Machine-learning estimates, not calculations

We ran ML-predicted HSE on La_Si–Al_Si in 4H-silicon carbide and found that its E_bind ((Al_Si-La_Si) (q = +1) formed from Al_Si (q = 0) + La_Si (q = +1), positive = bound) is 0.55 eV.
We ran ML-estimated HSE on Y on Ga's site next to interstitial H in zinc-blende GaAs (F-43m) and found that its E_bind (Fermi energy at mid-gap, positive = bound) is 0.3 eV.
When Zn_Al–Y_La in rhombohedral perovskite lanthanum aluminate is calculated with ML-predicted HSE, the E_bind ((Y_La-Zn_Al) (q = 0) formed from Y_La (q = 0) + Zn_Al (q = 0), positive = bound) is 0.08 eV.
We ran ML-estimated HSE on Na on W's site next to interstitial vanadium (V, which isn't a vacancy) in 2H-WS2 (P63/mmc) and found that its E_bind ((Na_W-vanadiumᵢ) (q = 0) formed from Na_W (q = -2) + vanadiumᵢ (q = +2), positive = bound) is 2.56 eV.
We ran estimated HSE on Mn_Ga–Ge_Ga in GaN (gallium nitride) and found that its E_bind ((Ge_Ga-Mn_Ga) (q = +2) formed from Ge_Ga (q = +1) + Mn_Ga (q = +1), positive = bound) is -0.35 eV.
We ran ML-predicted HSE on Ta_Zn–Na_Zn in ZnO (zinc oxide) and found that its E_bind ((Na_Zn-Ta_Zn) (q = +2) formed from Na_Zn (q = -1) + Ta_Zn (q = +3), positive = bound) is 1.47 eV.
When Ta_Ge–Cl_O in quartz-type germanium dioxide is calculated with estimated HSE, the E_bind ((Cl_O-Ta_Ge) (q = 0) formed from Cl_O (q = 0) + Ta_Ge (q = 0), positive = bound) is 0.54 eV.
We ran ML-HSE on Ga on S's site next to Ti on Zn's site in zinc-blende ZnS (F-43m) and found that its E_bind ((Ga_S-Ti_Zn) (q = 0) formed from Ga_S (q = -1) + Ti_Zn (q = +1), positive = bound) is 1.14 eV.
We ran ML-HSE on interstitial Co next to interstitial Fe in C (Fd-3m) and found that its E_bind ((Coᵢ-Feᵢ) (q = +2) formed from Coᵢ (q = +1) + Feᵢ (q = +1), positive = bound) is -0.59 eV.
We ran ML-predicted HSE on Hᵢ–Br_O in beta-gallium oxide (C2/m) and found that its E_bind (neutral defects, positive = bound) is -0.36 eV.
We ran estimated HSE on Hᵢ–Mo_Y in cubic yttrium oxide (Ia-3) and found that its E_bind ((Mo_Y-Hᵢ) (q = +2) formed from Mo_Y (q = +1) + Hᵢ (q = +1), positive = bound) is 0.05 eV.
We ran ML-predicted HSE on W_Hf–Si_O in monoclinic hafnium oxide (P2₁/c) and found that its E_bind (Fermi energy at mid-gap, positive = bound) is 1.87 eV.
When Ga on P's site next to Hf on In's site in zinc-blende InP (F-43m) is calculated with ML-estimated HSE, the E_bind ((Ga_P-Hf_In) (q = 0) formed from Ga_P (q = -1) + Hf_In (q = +1), positive = bound) is 0.56 eV.
When Ta on Mo's site next to interstitial Mo in 2H-MoS2 (P63/mmc) is calculated with estimated HSE, the E_bind (Fermi energy at the valence band edge, positive = bound) is 1.1 eV.
We ran surrogate HSE on Fᵢ–Sn_La in hexagonal lanthanum oxide and found that its E_bind ((Sn_La-Fᵢ) (q = -4) formed from Sn_La (q = -3) + Fᵢ (q = -1), positive = bound) is 0 eV.
We ran ML-estimated HSE on S_O–I_O in MgO (magnesium oxide) and found that its E_bind ((I_O-S_O) (q = -1) formed from I_O (q = -1) + S_O (q = 0), positive = bound) is 0.58 eV.